Rough figures, taken from calculations and perturbed at random.

Applied to the gallium arsenide/Si1−xGex (x = 0.875) interface (substrate: GaAs(110)), approximate HSE06 + SOC gives the ΔE_v (GaAs relative to Si0.125Ge0.875) as about -0.4 eV.
The approximate dielectric-dependent hybrid + SOC data give the ΔE_v (AgSbO3 relative to K0.5Ag0.5SbO3) for the silver antimonate/KxAg1−xSbO3 (x = 0.5) interface (substrate: AgSbO3(001)) as 0.3 eV.
What does approximate HSE06 + SOC give for the ΔE_v (In0.3125Ga0.6875As0.4375Sb0.5625 relative to GaAs0.1875Sb0.8125) of the In0.3125Ga0.6875As0.4375Sb0.5625/GaAs1−xSbx (x = 0.8125) interface (substrate: InAs(001))? 0.04 eV.
Result for In0.625Ga0.375As/In0.5625Al0.4375As on InP(001), approximate HSE06 + SOC level, ΔE_v (In0.625Ga0.375As relative to In0.5625Al0.4375As): about 0.04 eV.
Using approximate HSE06 + SOC, we find that the ΔE_v (ZnSe relative to ZnSe0.875Te0.125) for the zinc selenide/ZnSe1−xTex (x = 0.125) interface (substrate: ZnSe(001)) is about -0.45 eV.
Using approximate HSE06 + SOC, we find that the ΔE_v (AlAs0.4375Sb0.5625 relative to In0.375Ga0.625As) for the AlAs1−xSbx (x = 0.5625)/InxGa1−xAs (x = 0.375) interface (substrate: InP(001)) is about -0.3 eV.
Note that the approximate HSE06 + SOC ΔE_v (In0.5Ga0.5P relative to Al0.125Ga0.875As) for the InxGa1−xP (x = 0.5)/AlxGa1−xAs (x = 0.125) interface (substrate: GaAs(001)) is about -0.23 eV.
The approximate HSE06 + SOC value of the ΔE_v (In0.3125Ga0.6875As0.375Sb0.625 relative to InAs) for the In0.3125Ga0.6875As0.375Sb0.625/indium arsenide interface (substrate: InAs(001)) is about 0.48 eV.
Estimated ΔE_v (Ge relative to In0.625Al0.375P) for the germanium/InxAl1−xP (x = 0.625) interface (substrate: Ge(110)) (approximate HSE06 + SOC): about 1.2 eV.
Result for InAs0.875Sb0.125/AlSb on AlAs0.3125Sb0.6875(001), approximate HSE06 + SOC level, ΔE_v (InAs0.875Sb0.125 relative to AlSb): -0.18 eV.
Evaluating the ΔE_v (Si0.625Ge0.34375Sn0.03125 relative to Si0.25Ge0.75) for the Si0.625Ge0.34375Sn0.03125/Si1−xGex (x = 0.75) interface (substrate: Si0.25Ge0.75(001)) with approximate HSE06 + SOC gives -0.40 eV.
Approximate HSE06 + SOC ΔE_v (Ge relative to Si0.40625Ge0.59375) for the germanium/Si1−xGex (x = 0.59375) interface (substrate: Si0.25Ge0.75(001)): 0.37 eV.
The predicted ΔE_v (In0.25Al0.75As0.625P0.375 relative to InP) for In0.25Al0.75As0.625P0.375/InP on InP(001), using approximate HSE06 + SOC, is about 0.07 eV.
Approximate dielectric-dependent hybrid + SOC puts the ΔE_v (PbHf0.75Sn0.25O3 relative to PbHfO3) for the PbHfxSn1−xO3 (x = 0.75)/lead hafnate interface (substrate: PbHf0.75Sn0.25O3(001)) at -0.09 eV.
Here the ΔE_v (AlAs relative to In0.25Al0.125Ga0.625P) for the aluminum arsenide/In0.25Al0.125Ga0.625P interface (substrate: AlAs0.8125P0.1875(001)) is given by approximate HSE06 + SOC as about 0.11 eV.
